Estimates for ideal, clean interfaces

Compound & Method & Remark & Result \\
\hline
TbAs(100)/CoGe$_2$(110) stack & estimated r2SCAN+rVV10 & - & separation work 2 J/m² \\
ErAs(100)/TiRe(110) stack & estimated r2SCAN+rVV10 & - & separation work 2.72 J/m² \\
R-3m RbDyO2(0001) on P21/m V2O5(001) & estimated r2SCAN+rVV10 & - & separation work 0.85 J/m² \\
NbIr(110)/cubic GeTe(110) stack & estimated r2SCAN+rVV10 & this method failed a lab check: work of separation & separation work 2.76 J/m² \\
Ni(100)/ilmenite-type CaSnO$_3$(10$\bar{1}$4) stack & estimated r2SCAN+rVV10 & this method failed a lab check: work of separation & separation work 1.72 J/m² \\
LaCu$_2$(0001)/RuO$_2$(110) stack & estimated r2SCAN+rVV10 & - & separation work 3.92 J/m² \\
MgAl$_2$O$_4$(100)/RuSe$_2$(100) stack & estimated r2SCAN+rVV10 & - & separation work 1.56 J/m² \\
HfSe$_2$(0001)/cubic ZnS(111)A stack & estimated r2SCAN+rVV10 & - & separation work 0.29 J/m² \\
SrNb$_4$O$_6$(001)/CuTe(001) stack & estimated r2SCAN+rVV10 & - & separation work 1.04 J/m² \\
Os(0001)/TlInTe$_2$(100) stack & estimated r2SCAN+rVV10 & this method failed a lab check: work of separation & separation work 1.87 J/m² \\
PdAs$_2$(110)/Pb$_3$O$_4$(100) stack & estimated r2SCAN+rVV10 & this method failed a lab check: work of separation & separation work 0.85 J/m² \\
Pd(111)/ZrC(100) stack & estimated r2SCAN+rVV10 & - & separation work 3.22 J/m² \\
TaMoN(001)/Mo(110) stack & estimated r2SCAN+rVV10 & - & separation work 3.27 J/m² \\
Ta$_2$N(11$\bar{2}$$\bar{1}$)/ZrS(001) stack & estimated r2SCAN+rVV10 & - & separation work 1.82 J/m² \\
Cd(0001) on YAlO$_3$(100) (orthorhombic perovskite type) & estimated r2SCAN+rVV10 & this method failed a lab check: a work of adhesion's change between two substrates & ideal work of separation (W$_{sep}$) 0.69 J/m² \\
V$_3$B$_4$(110)/Be(10$\bar{1}$1) stack & estimated r2SCAN+rVV10 & - & separation work 3.69 J/m² \\